A machine-learned model estimated all of the following values to approximate the stated functional; they are not calculations or measurements. Some random noise has been added.

According to ML-HSE06, the binding energy E$_b$ (neutral defects, > 0 is attractive) for a defect pair of an interstitial Nb atom and an interstitial C atom ($\mathrm{Nb_{i}}$–$\mathrm{C_{i}}$) in hexagonal lanthanum oxide equals about 4.0 eV.
The ML-HSE06 number for the association energy (energy cost of separating the pair) for neutral defects of fluorine at an interstitial site adjacent to molybdenum at an interstitial site (F$_{\mathrm{i}}$–Mo$_{\mathrm{i}}$) in wurtzite gallium(III) nitride (P6$_{3}$mc) is 3.85 eV.
The ML-r²SCAN+rVV10 value of the work of separation (relaxed separated slabs minus the joined interface, per unit area, with the impurity on its preferred side) for a film of Rh(111) on MgO(110) (rock salt type) with hydrogen at 0.20 monolayer coverage at the interface (remark: this method failed a lab check: a work of adhesion's change between two substrates) is 2.0 J m⁻².
We report the ML-HSE06 trap binding energy (last interstitial only, all species neutral, positive if trapped) for the complex formed when interstitial boron joins a vacancy with one B on neighbouring lattice sites in α-germanium as 5.6 eV.
Property: E_b (positive means attraction) for neutral pair from neutral constituents; system: the Ti_Ge-Cd_Ge associate in diamond-cubic Ge (Fd-3m); ML-HSE06 value: 0.40 eV.
Evaluating the association energy for neutral defects (energy released on pairing) for the Cr-Cl pair (Crᵢ–Clᵢ) in α-Ge with ML-HSE06 gives 0.5 eV.
Estimated binding energy for neutral pair from neutral constituents (> 0 is attractive) for the Se–Zr complex (Se_Si–Zr_Si) in Si (ML-HSE06): about 1.5 eV.
For a system consisting of a nearest-neighbor Pt(In)–Cl(i) pair in indium phosphide (InP), the ML-HSE06 binding energy of the complex (neutral defects, positive means attraction) is 0.5 eV.
The work of separation (relaxed separated slabs minus the joined interface, per unit area, with the impurity on its preferred side) obtained with ML-r²SCAN+rVV10 for Ir(111) on RuB2(110) (ruthenium diboride type) with boron at a coverage of 1/3 ML trapped beneath the film (remark: this method has passed no lab check, and failed one on pairs that react) is about 3.6 J m⁻².
The film-substrate work of separation (including relaxation, with the impurity remaining on the surface where it is more stable) for the interface between Cu(111) and Ga2O3(010) (β-gallia structure) containing an amount of sulfur equivalent to 3/4 ML (remark: this method failed a lab check: a work of adhesion's change between two substrates), according to ML-r²SCAN+rVV10, is 0.5 J m⁻².
